monoclinic C6H18N4O6 (space group P2_1/c) by ML-r2SCAN -> static dielectric constant 4.46
monoclinic La8Cu2Au intermetallic (space group C2/m) by ML-r2SCAN -> predicted band gap 0.00 eV
amorphous MnO2/Ga2AsSb gate stack by ML-r2SCAN with hybrid band edges (remark: a learned potential made the glass; this method failed a lab check) -> electron barrier 0.77 eV
Tb3Co4Sb3 (space group Imm2), (100) surface by ML-r2SCAN -> work function 3.75 eV
orthorhombic barium strontium iron fluoride BaSrFe2F10 (space group Pbam) by ML-r2SCAN -> bulk modulus 62 GPa
Ni3Ir/amorphous SiO2 interface by ML-r2SCAN (remark: a learned potential made the glass; this method failed a lab check) -> effective work function 4.35 eV
Ca3Ti/amorphous SiO2 interface by ML-r2SCAN (remark: a learned potential made the glass) -> unrelaxed work of separation 3.22 J/m²
(001) tetragonal thallium yttrium oxide TlY3O6 surface (space group P4mm) by ML-r2SCAN -> ionization energy 6.24 eV
film of Mg(0001) on Ru-terminated RuSi(111) by ML-r2SCAN+rVV10 (remark: this method failed a lab check) -> work of separation 2.29 J/m²
InGe3N5 (space group P21), (100) surface, from the bulk band edges by ML-HSE06 -> ionization energy 6.81 eV
amorphous SiO2/HfO2 gate stack with 75% Ba–25% Zr oxide dipole layer by ML-r2SCAN (remark: a learned potential made the glass; this method failed a lab check; the HfO2 is largely crystalline) -> threshold shift -1.134 V
Y2HfNi3 (space group P4/mmm), (210) surface by ML-r2SCAN -> work function 3.30 eV
monoclinic Ba2SrGa2TeO8 (space group Cm), temperature: 300 by ML-r2SCAN -> mean lattice thermal conductivity with one isotope of each element at 300 K by the Boltzmann equation in r2SCAN 1.33 W/(m K)
SrSnO3/NaxAg1−xTaO3 (x = 0.5) on a (001) LaAlO3 substrate by an ML model of a dielectric-dependent hybrid + SOC (remark: this method failed a lab check) -> electron barrier from the first layer into the second -0.34 eV
RaOF6 (space group R-3m) by ML-r2SCAN -> formation energy -1.55 eV/atom
Y2O3–SiO2–Al2O3–Sc2O3 glass (27.2 mol% Y2O3, 52.9 mol% SiO2, 10.3 mol% Al2O3, 9.6 mol% Sc2O3) by an ML model of a learned potential -> density 3.74 g/cm³
ScInO3 (space group R-3), Zn on Sc's site by ML-r2SCAN with HSE06 band edges (remark: further charges may be stable) -> transition level above valence band (0/-1) 1.21 eV
monoclinic K2CO3·10H2O (space group Cc) by ML-r2SCAN+rVV10 -> mean electron effective mass 0.59 m_e
orthorhombic Sr2TlTcGe2O10 (space group Pmc2_1) by ML-r2SCAN -> formation energy -2.08 eV/atom
orthorhombic hafnium sulfide Hf3S2 (space group Aem2) by ML-HSE06 -> predicted band gap 0.00 eV
Pt host with Y solute at T = 500 K by ML-r2SCAN -> free energy of segregation to grain boundaries -0.75 eV
orthorhombic strontium bismuth oxide Sr5Bi2O2 (space group Pbam) by ML-r2SCANh -> electronic permittivity 7.03
LiMgSb (space group F-43m) by ML-r2SCAN -> shear modulus 30.2 GPa
amorphous SiO2/HfO2 gate stack with 50% Ba–50% Na oxide dipole layer by ML-r2SCAN (remark: a learned potential made the glass; this method failed a lab check; the HfO2 is largely crystalline) -> threshold shift -1.499 V